Surrogate-model predictions

We ran ML-estimated DFT-HSE06 on a vacancy of In next to interstitial Li in zinc-blende InP [F-43m] and found that its Eb (Vac_In^× + Li_i^• -> (Vac_In–Li_i)^•, positive means attraction) is 0.28 eV.
We ran ML-predicted DFT-HSE06 on La on Zr's site next to interstitial vanadium (V, which isn't a vacancy) in monoclinic ZrO2 [P21/c] (remark: shallow levels aren't counted) and found that its E(0/+) - E_VBM is 3.37 eV.
We ran estimated DFT-HSE06 on Zr on Ga's site next to interstitial K in wurtzite GaN [P63mc] (remark: shallow levels aren't counted) and found that its E_CBM - E(0/2+) is 0.01 eV.
When the vacancy-Li pair (Vac_Ga–Li_Ga) in monoclinic Ga2O3 is calculated with ML-predicted DFT-HSE06, the Eb (Li_Ga′′ + Vac_Ga′′ -> (Li_Ga–Vac_Ga)′′′′, positive means attraction) is -0.81 eV.